| Formula | Space group | Case | Functional | Remark | Result |
|---|---|---|---|---|---|
| glassy Hf0.95Mg0.05O0.78N0.78 | - | - | ML-r²SCAN | a learned potential made the glass | static k value 24.7 |
| AgAuO2 | P21/c | interstitial H | ML-r2SCAN with HSE06 band edges | further charges may be stable | (+1/0) thermodynamic transition level above the valence band edge 1.74 eV |
| BaSn0.5Ge0.5O3/SrZrO3 heterojunction on LaScO3(001) | - | - | an ML model of a dielectric-dependent hybrid+SOC | this method failed a lab check | valence-band offset (BaSn0.5Ge0.5O3 minus SrZrO3) 0.33 eV |
| two-layer Bi2Se | - | - | ML-r2SCAN+rVV10 | this method failed a lab check | W_sep 0.356 J m⁻² |
| single-layer SnS2 supported on Ca2N | - | - | ML-r2SCAN+rVV10 with HSE06 band edges | this method failed a lab check | φBn 0.14 eV |
| CdHg4MgO8Zn2 | P2_1, monoclinic | - | ML-r²SCAN | - | optical permittivity ε_opt 5.02 |
| amorphous SiO2/HfO2 with a mixed-oxide dipole layer (50% La, 50% U) | - | - | ML-r²SCAN | a learned potential made the glass; this method failed a lab check; the HfO2 is largely crystalline | Vth shift -0.327 V |
| WC(10-10)/Co3O4(100) | - | - | ML-r2SCAN+rVV10 with HSE06 band edges | this method failed a lab check | φBn 1.38 eV |
| C30H34O8 | C2, monoclinic | - | ML-HSE | - | optical permittivity ε_opt 2.67 |
| B6Ba6CaHfO18 | R-3, rhombohedral | - | ML-r²SCAN | - | average linear thermal expansion coefficient at 300 K 11.7 ×10⁻⁶ K⁻¹ |
| MnCr2WO8 | Cmmm | (100) surface, from the bulk band edges | ML-HSE | - | ionization potential 7.57 eV |
| single-layer GaSe supported on Td-WTe2 | - | - | ML-r2SCAN+rVV10 with HSE06 band edges | this method failed a lab check | φBn 1.26 eV |
| C6H16Cl6N4O4Re | P-1, triclinic | - | ML-r2SCAN+rVV10 | - | estimated band gap Eg 1.92 eV |
| SiC | P63mc | Ta on Si's site | ML-r2SCAN with HSE06 band edges | further charges may be stable | (0/-1) thermodynamic transition level above the valence band edge 3.02 eV |
| FeGeN8SbSi6Sr2 | P2_1, monoclinic | substitutional Sc on the Sr site (Sc_Sr) | ML-r2SCAN with HSE06 band edges | further charges may be stable | (+1/0) thermodynamic transition level above the valence band edge 1.50 eV |
| Ba3O6PdZn | R-3c, rhombohedral | - | ML-r²SCAN | without LO-TO splitting | highest-frequency Γ mode without LO–TO splitting 578 cm-1 |